Estimates for ideal, clean interfaces

Compound & Functional & Remark & Work of separation [J m⁻²] \\
\hline
hexagonal Sc5Ge3(10-10)/orthorhombic Ti6Ge5(011) & surrogate r2SCAN+rVV10 & - & 2.68 \\
Rh(001) on Al-ended Ti3AlC2(0001) (312 MAX structure) & surrogate r2SCAN+rVV10 & this method has passed no lab check, and failed one on pairs that react & 5.59 \\
P63/mmc Ti3Al(10-10) on P4/nmm ZrSiS(001) & surrogate r2SCAN+rVV10 & - & 2.2 \\
tetragonal Fe2B(001)/cubic NiAl(110) & surrogate r2SCAN+rVV10 & - & 3.91 \\
Pm-3m NdCd(110) on R-3c AlF3(10-14) & surrogate r2SCAN+rVV10 & this method failed a lab check: work of separation & 0.99 \\
orthorhombic TiGe2(111)/tetragonal MnIr(112) & surrogate r2SCAN+rVV10 & - & 3.32 \\
α-V3S(110)/cubic Cu3VS4(110) & surrogate r2SCAN+rVV10 & this method failed a lab check: work of separation & 1.53 \\
P-3m1 CaI2(0001) on Cmc21 Bi2SiO5(100) & surrogate r2SCAN+rVV10 & - & 0.18 \\
hexagonal Pt2B(10-10)/TiSi2-type RuAl2(001) & surrogate r2SCAN+rVV10 & this method failed a lab check: work of separation & 3.79 \\
rhombohedral Ti2O3(11-20)/wurtzite-derived Mg2PN3(100) & surrogate r2SCAN+rVV10 & this method failed a lab check: work of separation & 1.2 \\
rhombohedral Y2C(0001)/antiperovskite Na3OCl(110) & surrogate r2SCAN+rVV10 & this method failed a lab check: work of separation & 0.36 \\
P6/mmm MgB2(10-11) on I4/mmm Sr4P2O(001) & surrogate r2SCAN+rVV10 & this method failed a lab check: work of separation & 0.89 \\
tetragonal SrMoO4(001)/orthorhombic Bi2TeO5(100) & surrogate r2SCAN+rVV10 & - & 0.58 \\
tetragonal Ni3P(110)/rock-salt PaAs(100) & surrogate r2SCAN+rVV10 & - & 2.53 \\
Pm-3m YbIn(111) on F-43m SiC(111)B & surrogate r2SCAN+rVV10 & this method failed a lab check: work of separation & 2.81 \\
enargite Cu3AsS4(010)/rock-salt KF(100) & surrogate r2SCAN+rVV10 & - & 0.22 \\